Approximate values: calculated results with some random noise added.

Based on approximate hybrid DFT (HSE06), the 3D migration barrier for S migration by the interstitial mechanism in BeO (P63mc, wurtzite, charge -2) is estimated at about 3.7 eV.
In this work, the 3D migration barrier for cobalt interstitial migration in zinc-blende GaP (F-43m, #216, neutral, unpaired electrons: 1) (remark: The search reached its limit of time before it had tried every likely hop, so a lower path is likelier than usual) at the approximate DFT (r2SCAN) level is about 0.5 eV.
The approximate hybrid DFT (HSE06) value of the 3D migration barrier for nitrogen interstitial migration in cuprite Cu2O (Pn-3m, #224, -1 charge state) (remark: At the lowest form the closed shell isn't the lowest electronic state; In HSE06 the form with 2 unpaired electrons is 0.26 eV lower, and its own barrier is 1.32 eV) is about 0.74 eV.
Turning to Va_Ti-mediated Ta_Ti diffusion in anatase TiO2 (I4_1/amd, #141, -3 charge state) (remark: The r2SCAN search in 96 sites also met a path whose top is at only about 2.3 eV), the approximate hybrid DFT (HSE06) migration energy barrier along the [1 0 0] direction amounts to 3.44 eV.
For reference, the approximate hybrid DFT (HSE06) migration energy barrier along the [0 0 1] direction for arsenic interstitial migration in rutile TiO2 (P4_2/mnm, #136, +5 charge state) (remark: The test that the top is a first-order saddle didn't settle) is 0.86 eV.
Using approximate hybrid DFT (HSE06), we find that the migration energy barrier along the [0 0 1] direction for Sb migration by the interstitial mechanism in HfSiO4 (I41/amd, zircon-type, charge +3) is about 2.46 eV.
Within approximate hybrid DFT (HSE06), the 3D migration barrier for K migration by the interstitial mechanism in Ge (Fd-3m, diamond-cubic, charge +1) comes to about 1.5 eV.
The approximate hybrid DFT (HSE06) number for the migration energy barrier along the [0 0 1] direction of iron interstitial migration in rutile TiO2 (P4_2/mnm, #136, +3 charge state, unpaired electrons: 3) (remark: The test that the top is a first-order saddle didn't settle; If the spin changes on the way, to 5 unpaired electrons, the barrier in r2SCAN could be as low as 0.20 eV; In HSE06 the form with 5 unpaired electrons is 0.30 eV lower, and its own barrier is 0.24 eV) is about 0.4 eV.
The table lists the approximate DFT (r2SCAN) 3D migration barrier for indium interstitial migration in ordered zinc-blende SiGe (F-43m, #216, +1 charge state) (remark: In r2SCAN the search met a form with two or more host atoms on other elements' sites, 1.3 eV under the path's top) as 1.75 eV.
With the approximate DFT (r2SCAN) functional, the migration barrier in the (0 0 1) plane for vanadium interstitial migration in bulk 2H-WS2 (P6_3/mmc, #194, +2 charge state, unpaired electrons: 3) (remark: r2SCAN's barrier changed by -0.15 eV from the smaller supercell to the larger, so it may not be converged in the cell's size) works out to 1.2 eV.
The approximate hybrid DFT (HSE06) value of the migration barrier in the (0 0 1) plane for Be migration by the vacancy mechanism in AlN (P63mc, wurtzite, on Al's site, paired with a vacancy of Al, charge -4) (remark: The guest and the vacancy have formal charges of one sign, so they may repel, and be kept together only by the definition) is 2.20 eV.
Going by approximate hybrid DFT (HSE06), the migration barrier in the (0 0 1) plane for magnesium interstitial migration in hexagonal La2O3 (P-3m1, #164, +2 charge state) (remark: The lowest form's or the saddle's largest moves, in the smaller cell and then in HSE06, add up to over 0.8 Å, so HSE06's value is less sure) should be about 0.91 eV.
Checked the approximate hybrid DFT (HSE06) migration barrier in the (0 0 1) plane for La migration by the interstitial mechanism in YOF (R-3m, rhombohedral, charge +3) (remark: In r2SCAN the search met a form with two or more host atoms on other elements' sites, 3.7 eV under the path's top) and got about 4.17 eV.
With approximate DFT (r2SCAN), the migration energy barrier along the [0 0 1] direction for Va_Hf-mediated Zr_Hf diffusion in monoclinic HfO2 (P2_1/c, #14, -4 charge state) is about 3.35 eV.
In approximate hybrid DFT (HSE06), the migration energy barrier along the [0 0 1] direction associated with hafnium interstitial migration in rutile TiO2 (P4_2/mnm, #136, +4 charge state) (remark: In r2SCAN a form with the displaced host atom further from the guest, or the host further rearranged, lies up to 0.6 eV below the lowest compact form) is about 1.72 eV.
Based on approximate DFT (r2SCAN), the migration energy barrier along the [0 0 1] direction for copper interstitial migration in zircon-type ZrSiO4 (I4_1/amd, #141, +1 charge state) is estimated at about 0.11 eV.
The entry for nitrogen interstitial migration in zinc-blende GaP (F-43m, #216, -1 charge state) records the approximate DFT (r2SCAN) 3D migration barrier as 2.2 eV.
